Zr5NbZn4 in P4/mmm by ML-r²SCAN => minimum plasma frequency 1.67 eV